Output of a DFT surrogate for real and hypothetical materials (not calculations)

According to ML-r²SCAN, tetragonal intermetallic NiPd₂In₄ (I4/mmm) has a rigidity modulus of 37.4 GPa.
According to ML-HSE, trigonal iron molybdenum tin carbide Fe₂MoSnC (P3̄m1) has a predicted E_gap of 0.00 eV.
According to ML-r²SCAN, tetragonal intermetallic YScMgRu (P4mm) has a plasma frequency of 3.60 eV.
According to an ML model of a dielectric-dependent hybrid with spin–orbit coupling, AgTaO3/YAl0.25In0.75O3 on NdGaO3(001) (remark: this method failed a lab check) has a ΔE_v (first layer relative to the second layer) of 0.63 eV.
According to ML-r²SCAN, monoclinic intermetallic Ca₂PdGa₂(201̄) (C2/m) has a work function of 2.67 eV.
According to ML-r²SCAN, triclinic NbInTePd₂Se₃ (P1) has a formation energy of -0.58 eV atom⁻¹.
At the ML-r2SCAN+rVV10 level, (SiO₂)₀.₇₁(Li₂O)₀.₁₄₈(Y₂O₃)₀.₀₈₄(B₂O₃)₀.₀₅₈ glass (remark: a learned potential made the glass) shows a Young's modulus E of 69 GPa.
At the ML-r2SCAN+rVV10 level, the NbC(100)–monolayer TiS₃ interface shows an unrelaxed work of separation W_sep of 0.84 J m⁻².
According to ML-r²SCAN, tetragonal Ca₂H₂ClF (P4/nmm) has an effective mass of holes of 1.22 m0.
According to ML-r2SCAN+rVV10, P and Al on each other's sites in Al6AsP5 (P31m) (charge: 0) has an energy cost of swapping two nearby atoms of 3.46 eV.
At the ML-r²SCAN level, tetragonal strontium indium fluoride SrInF₄ (I4₁/amd) shows an effective mass of holes of 6.7 m0.
At the ML-r²SCAN level, Hg4B2Te6O25 (P-3) (remark: without LO-TO splitting) shows a highest-frequency Γ mode without LO–TO splitting of 1010 1/cm.
According to ML-r2SCAN+rVV10, rhombohedral UNaI₄Cl₂ (R3m) has an effective mass of electrons of 9.0 m0.
According to ML-HSE, monoclinic cesium mercury bromide CsHgBr₃ (C2/c) has a predicted E_gap of 2.34 eV.
According to ML-r²SCAN, tetragonal BiGaTa₂Ba₂O₁₀ (I4̄m2) has a bulk modulus B_0 of 142 GPa.
According to ML-r2SCAN+rVV10, monolayer BiOBr on Rh(100) has an unrelaxed work of separation W_sep of 0.76 J m⁻².